These calculated values have been blurred a little, so none is exact.

Approximate HSE06 migration barrier (along [0 1 0]) for migration of the silicon interstitial in orthorhombic YF<sub>3</sub> (Pnma, net charge 0): 0.3 eV.
The approximate HSE06 value of the migration barrier (along [0 0 1]) for migration of the cobalt interstitial in rutile GeO<sub>2</sub> (P4<sub>2</sub>/mnm, doubly positive, unpaired electrons: 1) (remark: By the program's test, r2SCAN's top is a crossing of two electronic states, and not a smooth saddle; If the spin changes on the way, to 3 unpaired electrons, the barrier in r2SCAN could be as low as 0.66 eV; If the spin changes on the way, to 3 unpaired electrons, the barrier in HSE06 could be as low as 0.41 eV) is about 0.9 eV.
For migration of the indium interstitial in corundum Al<sub>2</sub>O<sub>3</sub> (R-3c, triply positive), the migration barrier (in all three dimensions) expected from approximate HSE06 is about 3.6 eV.
For migration of the cobalt interstitial in ordered zinc-blende Si<sub>0.5</sub>Ge<sub>0.5</sub> (F-43m, net charge 0, unpaired electrons: 1) (remark: The lowest form's or the saddle's largest moves, in the smaller cell and then in HSE06, add up to over 0.8 Å, so HSE06's value is less sure; In HSE06 the form with 3 unpaired electrons is 0.11 eV lower, and its own barrier is 0.89 eV), the migration barrier (in all three dimensions) at the approximate r2SCAN level of theory is about 0.6 eV.
With exchange and correlation described by approximate HSE06, the migration barrier (along [0 0 1]) for migration of the ruthenium interstitial in orthorhombic Si<sub>2</sub>N<sub>2</sub>O (Cmc2<sub>1</sub>, singly positive, unpaired electrons: 3) is about 0.0 eV.
The approximate HSE06 value of the migration barrier (within the (0 0 1) plane) for migration of the palladium interstitial in hexagonal La<sub>2</sub>O<sub>3</sub> (P-3m1, doubly positive) is about 1.95 eV.
Approximate r2SCAN migration barrier (in all three dimensions) for Se migration by the vacancy mechanism in Si (Fd-3m, diamond-cubic, on Si's site, paired with a vacancy of Si, charge 0, unpaired electrons: 2) (remark: If the spin changes on the way, to 0 unpaired electrons, the barrier in r2SCAN could be as low as 2.00 eV; If the spin changes on the way, to 0 unpaired electrons, the barrier in HSE06 could be as low as 2.01 eV): about 1.9 eV.
With the approximate HSE06 functional, the migration barrier (in all three dimensions) for migration of the nitrogen interstitial in tetragonal SrTiO<sub>3</sub> (I4/mcm, singly negative) works out to 0.7 eV.
Method: approximate r2SCAN; property: migration barrier (in all three dimensions); structure: sulfur-vacancy-assisted migration of sulfur-site selenium in zinc-blende ZnS (F-43m, net charge 0) (remark: The r2SCAN search in 64 sites also met a path whose top is at only about 2.9 eV; The lowest form's or the saddle's largest moves, in the smaller cell and then in HSE06, add up to over 0.8 Å, so HSE06's value is less sure); value: 3.53 eV.
The approximate r2SCAN migration barrier (within the (0 0 1) plane) for oxygen-vacancy-assisted migration of oxygen-site nitrogen in wurtzite ZnO (P6<sub>3</sub>mc, singly positive) is 1.68 eV.
In this work, the migration barrier (along [1 0 0]) for migration of the indium interstitial in ordered ferroelectric Hf<sub>0.5</sub>Zr<sub>0.5</sub>O<sub>2</sub> (Pc, triply positive) (remark: r2SCAN's barrier changed by +0.40 eV from the smaller supercell to the larger, so it may not be converged in the cell's size) at the approximate HSE06 level is about 2.62 eV.
Q: What is the approximate r2SCAN migration barrier (in all three dimensions) for migration of the molybdenum interstitial in bixbyite Y<sub>2</sub>O<sub>3</sub> (Ia-3, doubly positive, unpaired electrons: 2) (remark: If the spin changes on the way, to 4 unpaired electrons, the barrier in r2SCAN could be as low as 2.21 eV; If the spin changes on the way, to 4 unpaired electrons, the barrier in HSE06 could be as low as 2.28 eV)? A: about 2.62 eV.
Approximate HSE06 migration barrier (along [0 1 0]) for migration of the molybdenum interstitial in rutile GeO<sub>2</sub> (P4<sub>2</sub>/mnm, net charge +5, unpaired electrons: 1) (remark: r2SCAN's barrier changed by +0.49 eV from the smaller supercell to the larger, so it may not be converged in the cell's size): 3.35 eV.
The table lists the approximate r2SCAN migration barrier (in all three dimensions) for zinc-vacancy-assisted migration of zinc-site magnesium in zinc-blende ZnTe (F-43m, doubly negative) as 2.25 eV.
Approximate HSE06 migration barrier (along [0 0 1]) for migration of the platinum interstitial in orthorhombic Si<sub>2</sub>N<sub>2</sub>O (Cmc2<sub>1</sub>, net charge 0): 1.18 eV.
According to approximate r2SCAN, the migration barrier (in all three dimensions) for Au migration by the vacancy mechanism in Cu (Fm-3m, fcc, on Cu's site, paired with a vacancy of Cu) equals about 0.9 eV.
As for migration of the fluorine interstitial in ordered zinc-blende Si<sub>0.5</sub>Ge<sub>0.5</sub> (F-43m, singly negative), the migration barrier (in all three dimensions) with approximate HSE06 comes out at 0.77 eV.
Within the approximate r2SCAN approximation, the migration barrier (in all three dimensions) for carbon-vacancy-assisted migration of carbon-site boron in 3C-SiC (F-43m, singly positive) takes the value about 5.51 eV.
